These calculated values have been blurred a little, so none is exact

Compound & System & Theory & Remark & Result \\
\hline
monoclinic HfO2 & Sc_Hf substitutional defect and the H_i defect side by side & approximate HSE06 & - & neutral binding energy 6.12 eV \\
4H-SiC & nearest-neighbor pair of a H atom at an interstitial site and O on the C site & approximate HSE06 & - & binding energy (positive if they attract) (Fermi level at mid-gap) 1.71 eV \\
diamond cubic Si & Au on Si's site next to interstitial O & approximate HSE06 & - & binding energy (positive if they attract) (Au_Si(0) + O_i(0) → Au_Si–O_i(0)) 0.42 eV \\
α-quartz SiO2 & complex of Ga occupying one Si site and S occupying one O site at nearest-neighbour separation & approximate HSE06 & - & binding energy of the complex formed via Ga_Si(-1) + S_O(0) → Ga_Si–S_O(-1) 0.88 eV \\
α-Al2O3 & C replacing an O atom next to Cl in place of one O atom & approximate HSE06 & C_O–Cl_O(+4) may not be converged; the host may rearrange around C_O–Cl_O(+4) & fixed-charge binding energy (q = +4) -0.6 eV \\